Estimates for ideal, clean interfaces

cubic TiN (100)/cubic Cu (100) junction; estimated r2SCAN+rVV10; work per unit area to separate the interface into two free surfaces: 1.8 J/m^2
trigonal SiTe2 (0001)/cubic Si (110) junction; estimated r2SCAN+rVV10 (remark: this method failed a lab check: work of separation); work per unit area to separate the interface into two free surfaces: 1 J/m^2
hexagonal Pm (0001)/trigonal MgBr2 (0001) junction; estimated r2SCAN+rVV10 (remark: this method failed a lab check: work of separation); work per unit area to separate the interface into two free surfaces: 0.7 J/m^2
orthorhombic Y4C5 (100)/cubic Ir (100) junction; estimated r2SCAN+rVV10; work per unit area to separate the interface into two free surfaces: 3.2 J/m^2
orthorhombic PtGe (001)/hexagonal Hf (0001) junction; estimated r2SCAN+rVV10; work per unit area to separate the interface into two free surfaces: 3.8 J/m^2
Co(0001) on Pd2Si(11−21) (Fe2P structure); estimated r2SCAN+rVV10 (remark: this method has passed no lab check, and failed one on pairs that react); reversible work per unit area to separate the interface into two free surfaces: 3.4 J/m^2
orthorhombic FeAl3Si2 (001)/tetragonal Cu2ZnGeTe4 (001) junction; estimated r2SCAN+rVV10 (remark: this method failed a lab check: work of separation); work per unit area to separate the interface into two free surfaces: 1.9 J/m^2
Ta-terminated CuAl2-structured Ta2B (001) covered by Pt (111); estimated r2SCAN+rVV10 (remark: this method has passed no lab check, and failed one on pairs that react); reversible work per unit area to separate the interface into two free surfaces: 6 J/m^2
orthorhombic Ba3GeO (010)/monoclinic CaAl4O7 (110) junction; estimated r2SCAN+rVV10; work per unit area to separate the interface into two free surfaces: 1.9 J/m^2
cubic TmTl (111)/cubic TiTc (100) junction; estimated r2SCAN+rVV10; work per unit area to separate the interface into two free surfaces: 3.3 J/m^2
P-3m1 Ni2In3(0001) on Pnma LaYO3(110); estimated r2SCAN+rVV10 (remark: this method failed a lab check: work of separation); work per unit area to separate the interface into two free surfaces: 1 J/m^2
tetragonal V3B2 (100)/W (110) (Im-3m) junction; estimated r2SCAN+rVV10; work per unit area to separate the interface into two free surfaces: 5.9 J/m^2
cubic SrTl (110)/tetragonal Ba2Nb5O9 (001) junction; estimated r2SCAN+rVV10; work per unit area to separate the interface into two free surfaces: 1.1 J/m^2
cubic SrTl (110)/tetragonal CuInS2 (110) junction; estimated r2SCAN+rVV10 (remark: this method failed a lab check: work of separation); work per unit area to separate the interface into two free surfaces: 1.6 J/m^2
Fd-3m HfMo2(111) on R-3 CaSnO3(0001); estimated r2SCAN+rVV10 (remark: this method failed a lab check: work of separation); work per unit area to separate the interface into two free surfaces: 2.2 J/m^2
hexagonal MnTe (10-10)/cubic SrSe (100) junction; estimated r2SCAN+rVV10; work per unit area to separate the interface into two free surfaces: 0.3 J/m^2
Pbcn BiVO4(010) on R-3c GaF3(01-12); estimated r2SCAN+rVV10; work per unit area to separate the interface into two free surfaces: 1.1 J/m^2
cubic Cu (100)/orthorhombic Cu2HgSiSe4 (010) junction; estimated r2SCAN+rVV10 (remark: this method failed a lab check: work of separation); work per unit area to separate the interface into two free surfaces: 1.3 J/m^2
Pnma IrGe(101) on I4/m Ga2Te5(100); estimated r2SCAN+rVV10 (remark: this method failed a lab check: work of separation); work per unit area to separate the interface into two free surfaces: 1.1 J/m^2
cubic YAg (110)/cubic HfRu (110) junction; estimated r2SCAN+rVV10; work per unit area to separate the interface into two free surfaces: 3 J/m^2
TiO2 (101) (anatase type) covered by Ce (001); estimated r2SCAN+rVV10 (remark: this method failed a lab check: a work of adhesion's change between two substrates); reversible work per unit area to separate the interface into two free surfaces: 2.4 J/m^2
orthorhombic AlGaN2 (010) [wurtzite (10-10)]/monoclinic SnNb2O6 (100) junction; estimated r2SCAN+rVV10; work per unit area to separate the interface into two free surfaces: 0.8 J/m^2
rhombohedral Ni3C (11-23)/cubic CaF2 (111) junction; estimated r2SCAN+rVV10 (remark: this method failed a lab check: work of separation); work per unit area to separate the interface into two free surfaces: 0.6 J/m^2
tetragonal Nb3B2 (100)/hexagonal Zr (0001) junction; estimated r2SCAN+rVV10; work per unit area to separate the interface into two free surfaces: 4.1 J/m^2
cubic PrMg2 (100)/tetragonal NbAs (001) junction; estimated r2SCAN+rVV10; work per unit area to separate the interface into two free surfaces: 3 J/m^2
cubic PrHg (100)/rhombohedral BaTiO3 (11-20) junction; estimated r2SCAN+rVV10 (remark: this method failed a lab check: work of separation); work per unit area to separate the interface into two free surfaces: 1.8 J/m^2
P21/c Co2Al9(001) on F-43m GaP(100); estimated r2SCAN+rVV10 (remark: this method failed a lab check: work of separation); work per unit area to separate the interface into two free surfaces: 2 J/m^2
InSe (0001) (P-6m2)/cubic MnS (100) junction; estimated r2SCAN+rVV10; work per unit area to separate the interface into two free surfaces: 0.3 J/m^2
C2/m TaTe2(20-1) on Fm-3m CaF2(111); estimated r2SCAN+rVV10 (remark: this method failed a lab check: work of separation); work per unit area to separate the interface into two free surfaces: 0.3 J/m^2
cubic Pb (110)/orthorhombic YScO3 (110) junction; estimated r2SCAN+rVV10 (remark: this method failed a lab check: work of separation); work per unit area to separate the interface into two free surfaces: 0.7 J/m^2
cubic MgAg (110)/hexagonal NbSi2 (10-10) junction; estimated r2SCAN+rVV10; work per unit area to separate the interface into two free surfaces: 2.2 J/m^2
hexagonal CoSn (10-10)/tetragonal MoSi2 (001) junction; estimated r2SCAN+rVV10; work per unit area to separate the interface into two free surfaces: 2.9 J/m^2